Neural-network predictions for materials that may not exist:

Within ML-DFT (PBEsol), a (100) slab of BaP$_{2}$RhRu [I-4m2, #119] is found to have a work function of 3.49 eV.

Within ML-HSE06 with spin–orbit coupling, InGaN (In fraction 0.1875)/AlGaN (Al fraction 0.0625) (substrate: GaN(0001)) (remark: this method failed a lab check) is found to have an electron barrier from the first layer into the second of 0.60 eV.

trigonal Cl₆ReSn [P3̄, trigonal] was studied in ML-HSE06 hybrid DFT, where its estimated band gap equals 2.38 eV.

Within ML-RPBE, the (11-3) surface of YRh3Si2 [C2/m] is found to have an adsorption energy of O by RPBE of -0.74 eV.

Within ML-r2SCAN meta-GGA, the Al$_{2}$O$_{3}$–NbPt interface (remark: a learned potential made the glass) is found to have a unrelaxed work of separation of 2.26 J/m².

Within ML-r²SCAN+rVV10, Ag(001) on Al-ended Nb2AlC(0001) (211 MAX structure) (remark: this method failed a lab check) is found to have a work of separation of 2.66 J/m².

Within ML-r2SCAN meta-GGA, a (11-20) slab of Al$_{3}$Fe$_{2}$In$_{3}$Sc$_{15}$Zr$_{2}$ [P-6m2, #187] is found to have a work function of 3.24 eV.

Within ML-r²SCAN+rVV10, YNi$_{2}$(110) (Fd-3m) with a Sc$_{5}$Ge$_{3}$(10-11) (P6$_{3}$/mcm) overlayer (remark: this method failed a lab check) is found to have a work of separation of 3.29 J/m².

A (150) slab of CoFeSm [Cmcm, #63] was studied in ML-r2SCAN meta-GGA, where its work function equals 3.10 eV.

The point defect N$_\text{O}$ in Ba$_{2}$O$_{8}$Si$_{3}$ [P2$_{1}$, #4] was studied in an ML model of the study of a defect (r²SCAN, against HSE06's band edges) (remark: further charges may be stable), where its defect's formation energy in mid-gap, under the growth that favours it equals 1.52 eV.

Within ML-r²SCAN+rVV10 with HSE06 band edges, SrO$_{2}$(001) (I4/mmm) covered by CuI(110) (F-43m) is found to have a valence offset (film less substrate) of 0.94 eV.

Within an ML model of a dielectric-dependent hybrid with spin–orbit coupling, K$_{0.5}$Na$_{0.5}$Ta$_{0.75}$Nb$_{0.25}$O$_{3}$/PbSn$_{0.5}$Ti$_{0.5}$O$_{3}$ (substrate: AgTa$_{0.25}$Nb$_{0.75}$O$_{3}$(001)) (remark: this method failed a lab check) is found to have an electron barrier from the first layer into the second of 0.50 eV.

Cmcm TiSi2(021) on I-42m Cu2HgSiTe4(001) was studied in ML-r²SCAN+rVV10 (remark: this method failed a lab check), where its work of separation equals 0.88 J/m².

Ag(111) on a PbWO$_{4}$(001) substrate was studied in ML-r²SCAN+rVV10 with HSE06 band edges, where its electron barrier equals 1.20 eV.

Within ML-r²SCAN+rVV10 with HSE06 band edges, the Na(110) (Im-3m)/BaF$_{2}$(111) (Fm-3m) interface (remark: this method failed a lab check) is found to have an electron barrier of 1.53 eV.

Within ML-r²SCAN+rVV10 with HSE06 band edges, the point defect Cl$_\text{O}$ in ClOPr [P4/nmm, #129] (remark: further charges may be stable; 4f levels left out) is found to have a transition level above valence band (+1/0) of 5.56 eV.